{"formula": "tetragonal bismuth oxychloride (BiOCl)", "sg": "P4/nmm", "xc": "ML-r²SCAN", "modulus of rigidity (G) [GPa]": 30}
{"formula": "hexagonal AlZrTi", "sg": "P-6m2", "xc": "ML-r²SCAN", "predicted electronic band gap [eV]": 0.0}
{"formula": "TiC (100) contact to 1L-BiOI", "xc": "ML-r²SCAN+rVV10 with HSE06 band edges", "remark": "this method failed a lab check", "E_c − E_F at the interface [eV]": -0.2}
{"formula": "a-ZrO₂–Nb₃Al interface, interfacial oxygen 4.5 nm⁻²", "xc": "ML-r²SCAN", "remark": "a learned potential made the glass; this method failed a lab check", "EWF [eV]": 3.9}
{"formula": "Ta₂Ni/InGaAs₂ (110) metal-semiconductor junction", "xc": "ML-r²SCAN", "energy per unit interface area [J/m^2]": 0.8}
{"formula": "TiTe₂ contact to 1L-GeS", "xc": "ML-r²SCAN+rVV10", "unrelaxed separation energy per unit area [J/m^2]": 0.3}
{"formula": "orthorhombic Tl₂TeO₆", "sg": "Cccm", "xc": "ML-r²SCAN", "remark": "without LO-TO splitting", "top zone-centre optical mode [1/cm]": 721}
{"formula": "tetragonal ScMnAu₂", "sg": "P4/mbm", "xc": "ML-r²SCAN", "plasma energy ħω_p [eV]": 4.8}
{"formula": "Si₁₁.₈Al₉.₈Ta₆.₈Ti₅.₄O₆₆.₂ glass", "xc": "ML-r²SCAN with HSE06's shift", "remark": "a learned potential made the glass; this method failed a lab check", "predicted band gap energy by the Tauc method [eV]": 4.5}
{"formula": "Ta₁₄.₆Ti₇.₆Si₇Ba₂.₅O₆₈.₃ glass", "xc": "ML-r²SCAN", "remark": "a learned potential made the glass", "ε_s": 15}
{"formula": "orthorhombic Be₂VN₃", "sg": "Cmc2₁", "xc": "ML-evGW0", "predicted electronic band gap [eV]": 3.1}
{"formula": "trigonal BaCaTi₂Ga₂O₉", "sg": "P-3m1", "case": "at a temperature of 300 K", "xc": "ML-r²SCAN", "isotopically pure lattice thermal conductivity [W/m·K]": 4}
{"formula": "2L-ZrNbS₄", "xc": "ML-r²SCAN+rVV10", "remark": "this method failed a lab check", "work of adhesion (W_ad) [J/m^2]": 0.33}
{"formula": "triclinic CuInI₃Br", "sg": "P1", "xc": "ML-r²SCAN+rVV10", "average electron effective mass [m0]": 0.5}
{"formula": "Rb2P2S6", "sg": "Immm", "xc": "ML-HSE", "electronic part of the relative permittivity (ε_el)": 3.6}
{"formula": "Bi(0001) on LaScO3(001) (orthorhombic perovskite structure)", "xc": "ML-r²SCAN+rVV10", "remark": "this method failed a lab check", "separation work [J/m^2]": 0.4}
{"formula": "monoclinic Se₅YO₆", "sg": "C2/m", "case": "(10-1) facet", "xc": "ML-r²SCAN", "surface formation energy [J/m^2]": 0.2}
{"formula": "Cu₂Sb/ZnO (0001) metal-semiconductor junction", "xc": "ML-r²SCAN with HSE06 band edges", "remark": "this method failed a lab check", "E_c − E_F at the interface [eV]": -0.3}
{"formula": "interface of In₀.₁₂₅Ga₀.₈₇₅As₀.₆₂₅P₀.₃₇₅ with In₀.₃₁₂₅Al₀.₆₈₇₅P, strained to GaAs (001)", "xc": "ML-HSE06 + spin-orbit coupling", "remark": "this method failed a lab check", "valence band offset of In₀.₁₂₅Ga₀.₈₇₅As₀.₆₂₅P₀.₃₇₅ with respect to In₀.₃₁₂₅Al₀.₆₈₇₅P [eV]": 0.7}
{"formula": "interface of CdS₀.₁₂₅Se₀.₈₇₅ with Al₀.₈₁₂₅Ga₀.₁₈₇₅As₀.₆₈₇₅Sb₀.₃₁₂₅, strained to GaAs (001)", "xc": "ML-HSE06 + spin-orbit coupling", "remark": "this method failed a lab check", "valence band offset of CdS₀.₁₂₅Se₀.₈₇₅ with respect to Al₀.₈₁₂₅Ga₀.₁₈₇₅As₀.₆₈₇₅Sb₀.₃₁₂₅ [eV]": -0.9}
{"formula": "MgMo on amorphous HfSiO4", "xc": "ML-r²SCAN", "remark": "a learned potential made the glass; this method failed a lab check", "EWF [eV]": 3.7}
{"formula": "Ca2EuN2", "sg": "C2/m", "xc": "ML-r²SCAN+U", "modulus of rigidity (G) [GPa]": 28}
{"formula": "tetragonal Ti₂GaFe₂NiW₃N₆", "sg": "P4/mmm", "xc": "ML-r²SCAN", "modulus of rigidity (G) [GPa]": 146}
{"formula": "tetragonal Zr₂Pd", "sg": "I4/mcm", "case": "(411) facet", "xc": "ML-r²SCAN", "r²SCAN adsorption energy of H₂O [eV]": -1.1}